Machine-learning estimates, not calculations

Task: estimate the ML-r2SCAN+rVV10 result for Sr3BiN (110)/polar orthorhombic ZrO2 (110).
Answer: work of separation 1.58 J/m²

Task: estimate the ML-r2SCAN+rVV10 result for hexagonal NbN (10-10)/LaTe (100).
Answer: work of separation 1.98 J/m²

Task: estimate the ML-r2SCAN+rVV10 result for Pm-3m Sc3InN(111) on Pm-3m ScRh3(111).
Answer: work of separation 4.03 J/m²

Q: What does ML-r2SCAN+rVV10 give for BaO2 (001)/BaSnO3 (100)?
A: The work of separation is 0.77 J/m².

Q: What does ML-r2SCAN+rVV10 give for Ga(010) on IrO2(101) (rutile structure) (remark: this method has passed no lab check, and failed one on pairs that react)?
A: The work of separation is 3.17 J/m².

Q: What does ML-r2SCAN+rVV10 give for Th (110)/NbP (101)?
A: The work of separation is 3.44 J/m².

Q: What does ML-r2SCAN+rVV10 give for La (001) on a B-terminated ScB2 (0001) substrate (remark: this method has passed no lab check, and failed one on pairs that react)?
A: The work of separation is 4.42 J/m².

Q: What does ML-r2SCAN+rVV10 give for GdSb (100)/TiS3 (10-1) (remark: this method failed a lab check: work of separation)?
A: The work of separation is 1.34 J/m².

Q: What does ML-r2SCAN+rVV10 give for BaPd (010)/NaBr (110) (remark: this method failed a lab check: work of separation)?
A: The work of separation is 0.35 J/m².

Task: estimate the ML-r2SCAN+rVV10 result for NbAs (001)/Re (0001).
Answer: work of separation 4.94 J/m²

Task: estimate the ML-r2SCAN+rVV10 result for Nb3Sn (110)/Rh (100).
Answer: work of separation 5.58 J/m²

Task: estimate the ML-r2SCAN+rVV10 result for Rb2SnCl6 (111)/Li3P (0001).
Answer: work of separation 0.43 J/m²

Q: What does ML-r2SCAN+rVV10 give for TmIn3 (100)/CoSi (111)?
A: The work of separation is 3.08 J/m².

Task: estimate the ML-r2SCAN+rVV10 result for Fe (110) on a Mo-terminated Mo3Si (001) substrate (remark: this method has passed no lab check, and failed one on pairs that react).
Answer: work of separation 4.98 J/m²

Q: What does ML-r2SCAN+rVV10 give for Pm-3m TiRu(110) on Cmcm ScGe(010)?
A: The work of separation is 2.89 J/m².

Q: What does ML-r2SCAN+rVV10 give for hexagonal YSi2 (10-10)/NaScO2 (10-14) (remark: this method failed a lab check: work of separation)?
A: The work of separation is 0.73 J/m².

Q: What does ML-r2SCAN+rVV10 give for ErMg (111)/Ta2N (0001)?
A: The work of separation is 3.93 J/m².

Task: estimate the ML-r2SCAN+rVV10 result for Ta3Al2C (100)/GaF3 (10-14) (remark: this method failed a lab check: work of separation).
Answer: work of separation 2.14 J/m²

Q: What does ML-r2SCAN+rVV10 give for V3B4 (001)/CaPdF6 (01-12) (remark: this method failed a lab check: work of separation)?
A: The work of separation is 5 J/m².

Task: estimate the ML-r2SCAN+rVV10 result for MgPd (111)/AuSn (10-10).
Answer: work of separation 2.28 J/m²

Q: What does ML-r2SCAN+rVV10 give for Nb3Pt (100)/La2SiO5 (100) (remark: this method failed a lab check: work of separation)?
A: The work of separation is 2.02 J/m².

Q: What does ML-r2SCAN+rVV10 give for RuO2 (110)/RuTe2 (100) (remark: this method failed a lab check: work of separation)?
A: The work of separation is 1.53 J/m².

Task: estimate the ML-r2SCAN+rVV10 result for TiB (101)/BiCuS2 (001) (remark: this method failed a lab check: work of separation).
Answer: work of separation 3.42 J/m²

Task: estimate the ML-r2SCAN+rVV10 result for CsCl (110)/trigonal La2O3 (01-11).
Answer: work of separation 0.38 J/m²